Calculated results with some random noise added

approximate HSE06 run on Cu2O (Pn-3m), Cl on O's site next to Na on Cu's site finished: energy gain upon Cl_O(+1) + Na_Cu(0) → Cl_O–Na_Cu(+1) = 0.74 eV
approximate HSE06 run on polar orthorhombic HfO2 (Pca21), N_O-N_O pair (remark: N_O–N_O(+4) may not be converged; the host may rearrange around N_O(+7); N_O(+7) may not be converged) finished: equilibrium binding energy at the host's own trapped hole's level = -3.31 eV
approximate HSE06 run on β-Ga2O3, Ca at a site normally held by Ga and a single Ga vacancy on neighbouring sites (remark: Ca_Ga–v_Ga(+3) can rearrange into a lower defect; the host may rearrange around Ca_Ga–v_Ga(+3); Ca_Ga–v_Ga can rearrange into a lower defect; v_Ga(+2) can rearrange into a lower defect; the host may rearrange around v_Ga(+2); v_Ga can rearrange into a lower defect) finished: binding energy (positive if they attract) (Fermi level at the host's own trapped hole's level) = 1.41 eV
approximate HSE06 run on 4H-SiC, B_C-Be_Si pair (remark: B_C–Be_Si(+2) can rearrange into a lower defect; B_C–Be_Si(+2) has rearranged away from the named sites; B_C–Be_Si can rearrange into a lower defect) finished: energy gain upon B_C(+1) + Be_Si(0) + h⁺ → B_C–Be_Si(+2) = 3.33 eV
approximate HSE06 run on wurtzite AlN (P63mc), Ga on Al's site next to Ga on Al's site finished: pair binding energy for a Fermi level at the conduction band's bottom = 0.06 eV
approximate HSE06 run on zinc-blende GaAs, S replacing an As atom next to a Ga vacancy finished: ε(-1/-2) referenced to the valence band edge = 1.03 eV
approximate HSE06 run on rock-salt MgO, substitutional N on the O site directly beside the O vacancy finished: thermodynamic charge transition level (0/-1) from the valence band = 4.29 eV
approximate HSE06 run on InGaZnO4 (P2/m), W on In's site next to interstitial O, an ordered alloy (remark: W_In(+3) may not be converged) finished: binding energy (positive if they attract) (W_In(+3) + O_i(0) → W_In–O_i(+3)) = 0.5 eV
approximate r2SCAN run on CdTe, interstitial Co atoms, q = +1, zinc-blende, unpaired electrons: 2 (remark: The search reached its limit of time before it had tried every likely hop, so a lower path is likelier than usual) finished: activation energy for migration (in all three dimensions) = 0.03 eV
approximate r2SCAN run on TiC, vacancy-mediated Ta_Ti (V_Ti partner), rock-salt (remark: The search reached its limit of time before it had tried every likely hop, so a lower path is likelier than usual; The C atoms round a vacancy of Ti can bond to each other in many ways, of which a search meets only some) finished: activation energy for migration (in all three dimensions) = 7 eV
approximate HSE06 run on cubic InP (F-43m), 1NN complex of substitutional P on the In site with Mg substituting for In finished: binding energy (positive if they attract) (Mg_In(-1) + P_In(+2) → Mg_In–P_In(+1)) = 0.44 eV
approximate HSE06 run on ZnSe (F-43m), diffusing Sb interstitials with charge +1, zinc-blende finished: diffusion barrier (in all three dimensions) = 1.14 eV
approximate HSE06 run on α-Al2O3, Ca at a site normally held by Al and a vacancy left by a missing Al atom side by side (remark: Ca_Al–v_Al can rearrange into a lower defect) finished: transition level above valence band (-2/-3) = 3.03 eV
approximate HSE06 run on wurtzite GaN, C on N's site next to S on N's site finished: binding energy with the Fermi level at mid-gap = 0.34 eV
approximate HSE06 run on 2H-WS2 (P63/mmc), complex of a hydrogen atom at an interstitial site and a hydrogen interstitial finished: binding energy of the pair in charge state 0 = 2.21 eV
approximate HSE06 run on diamond (C), B on C's site next to O on C's site finished: transition level for 0/-1 relative to the VBM = 3.12 eV
approximate HSE06 run on SnO2 (P42/mnm), +4 state of the interstitial Si atom, rutile (remark: In r2SCAN a form with the displaced host atom further from the guest, or the host further rearranged, lies up to 0.2 eV below the lowest compact form) finished: migration enthalpy (along [0 0 1]) = 0.19 eV
approximate HSE06 run on monoclinic ZrO2, Sr on the Zr site paired with an Y_Zr substitution (remark: the host may rearrange around Sr_Zr–Y_Zr(-1)) finished: thermodynamic charge transition level (-1/-3) from the valence band = 1.24 eV
approximate HSE06 run on rhombohedral LaAlO3 (R-3c), substitutional strontium on the lanthanum sublattice beside a N_O substitution (remark: the host may rearrange around N_O–Sr_La(+1)) finished: ε(+1/-1) − E_V = 1.44 eV
approximate HSE06 run on zincite (ZnO), complex of Sn at a Zn site and a H_i interstitial finished: complex binding energy with E_F at the conduction band's bottom = 0.87 eV
approximate HSE06 run on 2H-MoS2 (P63/mmc), F occupying one S site next to one Nb atom in place of a host Mo atom finished: neutral binding energy = 1.64 eV
approximate HSE06 run on diamond cubic Si (Fd-3m), one Au atom in place of a host Si atom adjacent to an extra Fe atom between lattice sites (remark: at or just beyond a band edge in HSE06) finished: ε(+2/+1) referenced to the valence band edge = -0.75 eV
approximate HSE06 run on bixbyite Y2O3, nearest-neighbor pair of a hydrogen interstitial and aluminum substituting for yttrium finished: transition level above valence band (+2/+1) = 0.57 eV
approximate HSE06 run on Hf0.5Zr0.5O2 in hafnia's polar orthorhombic form, with Hf and Zr in alternate (001) planes, empty O lattice site with the O vacancy as its nearest neighbour finished: neutral binding energy = 0.06 eV